Machine-learning estimates, not calculations

[ML-predicted r²SCAN+rVV10] hexagonal ZnS (0001)A covered by hexagonal CdBr2 (0001) [4H polytype]: work of separation = 0.2 J/m^2
[ML-predicted r²SCAN+rVV10] cubic BaSnO3 (110) covered by hexagonal RhTe (10-10) (remark: this method failed a lab check: work of separation): work of separation = 0.8 J/m^2
[ML-predicted r²SCAN+rVV10] Cmc21 Ge2ON2(110) on Pca21 ZrO2(210): work of separation = 2.1 J/m^2
[ML-predicted r²SCAN+rVV10] cubic Cs2TeCl6 (111) covered by rhombohedral Bi2GeTe4 (0001): work of separation = 0.2 J/m^2
[ML-predicted r²SCAN+rVV10] La(001) on PdSi(011) (MnP structure) (remark: this method has passed no lab check, and failed one on pairs that react): work of separation = 3 J/m^2
[ML-predicted r²SCAN+rVV10] film of Ce (001) on C54-structured TiSi2 (001) (remark: this method has passed no lab check, and failed one on pairs that react): work of separation = 2.6 J/m^2
[ML-predicted r²SCAN+rVV10] rhombohedral InSe (0001) covered by tetragonal Zr2Ni (110) (remark: this method failed a lab check: work of separation): work of separation = 2.2 J/m^2
[ML-predicted r²SCAN+rVV10] monoclinic Ta6S (001) covered by cubic Cu (100): work of separation = 4.5 J/m^2
[ML-predicted r²SCAN+rVV10] tetragonal In (101) covered by hexagonal Lu (0001): work of separation = 2.4 J/m^2
[ML-predicted r²SCAN+rVV10] hexagonal RhTe (10-11) covered by monoclinic Ta2Se3 (10-1): work of separation = 0.8 J/m^2
[ML-predicted r²SCAN+rVV10] orthorhombic BaZnOS (110) covered by tetragonal TaO2 (100) (remark: this method failed a lab check: work of separation): work of separation = 0.8 J/m^2
[ML-predicted r²SCAN+rVV10] Ir(001) on TiSi2(001) (C54 structure) (remark: this method has passed no lab check, and failed one on pairs that react): work of separation = 5.6 J/m^2
[ML-predicted r²SCAN+rVV10] orthorhombic InGaN2 (010) [wurtzite (10-10)] covered by monoclinic Pt3Si (11-1) (remark: this method failed a lab check: work of separation): work of separation = 2.8 J/m^2
[ML-predicted r²SCAN+rVV10] cubic Rb2O (111) covered by tetragonal SnO2 (100): work of separation = 0.8 J/m^2